Machine-learning estimates, not calculations

Within surrogate r2SCAN+rVV10, the Ta2C (01-11) [P-3m1]/Ir3Si4 (100) [Pnma] interface is found to have a work of separation of 3.69 J m⁻².

Within surrogate r2SCAN+rVV10, the WC (10-11) [P-6m2]/Al (110) [Fm-3m] interface is found to have a work of separation of 3.52 J m⁻².